# Surrogate-model predictions for known or invented materials

BiLuO3/Ba0.5Pb0.5TiO3 heterojunction on a (001) LaLuO3 substrate / an ML model of a dielectric-dependent hybrid + SOC (remark: this method failed a lab check) / valence-band edge of BiLuO3 above that of Ba0.5Pb0.5TiO3 0.15 eV
β-Al0.75In0.25GaO3/β-Al1.25In0.25Ga0.5O3 heterojunction on a (001) β-AlGaO3 substrate / an ML model of a dielectric-dependent hybrid + SOC (remark: this method failed a lab check) / valence-band edge of β-Al0.75In0.25GaO3 above that of β-Al1.25In0.25Ga0.5O3 0.19 eV